Estimates for ideal, clean interfaces

Nb3Al2C(110)/V3Sb(110) | ML-r2SCAN+rVV10 | work of separation W_sep: 5.4 J m⁻²
VNi3(112)/LaB6(111) | ML-r2SCAN+rVV10 | work of separation W_sep: 3.1 J m⁻²
Ce(001) on Na2O(111) (antifluorite structure) | ML-r2SCAN+rVV10 (remark: this method failed a lab check: a work of adhesion's change between two substrates) | work of separation W_sep: 0.9 J m⁻²
Li3Sb(111)/rhombohedral InSe(0001) | ML-r2SCAN+rVV10 | work of separation W_sep: 0.4 J m⁻²
Bi(01-12)/CaWO4(101) | ML-r2SCAN+rVV10 (remark: this method failed a lab check: work of separation) | work of separation W_sep: 0.3 J m⁻²
NbAs(103)/NiSi2(111) | ML-r2SCAN+rVV10 | work of separation W_sep: 1.5 J m⁻²
YbHg(111)/YZn(111) | ML-r2SCAN+rVV10 | work of separation W_sep: 2.6 J m⁻²
Immm K2PtS2(011) on Pa-3 RuS2(100) | ML-r2SCAN+rVV10 | work of separation W_sep: 0.4 J m⁻²
LaS(100)/HfH2(101) | ML-r2SCAN+rVV10 | work of separation W_sep: 1.1 J m⁻²
Fm-3m Cu(111) on P6/mmm MgB2(0001) | ML-r2SCAN+rVV10 | work of separation W_sep: 4 J m⁻²
Ga(010)/rock salt-type KCl(001) interface | ML-r2SCAN+rVV10 (remark: this method failed a lab check: a work of adhesion's change between two substrates) | work of separation W_sep: 0.3 J m⁻²
Sn(100) on ZnTiO3(0001) (ilmenite structure) | ML-r2SCAN+rVV10 (remark: this method failed a lab check: a work of adhesion's change between two substrates) | work of separation W_sep: 0.6 J m⁻²
TiN(001)/litharge-type PbO(001) interface | ML-r2SCAN+rVV10 (remark: this method failed a lab check: a work of adhesion's change between two substrates) | work of separation W_sep: 0.5 J m⁻²
Ba(110) on LaAlO3(10−14) (rhombohedral perovskite structure) | ML-r2SCAN+rVV10 (remark: this method failed a lab check: a work of adhesion's change between two substrates) | work of separation W_sep: 1 J m⁻²
Cmcm ScGe(111) on Fm-3m DyH2(111) | ML-r2SCAN+rVV10 | work of separation W_sep: 1.5 J m⁻²
RuS2(100)/Ag2ZnSnS4(001) | ML-r2SCAN+rVV10 | work of separation W_sep: 0.8 J m⁻²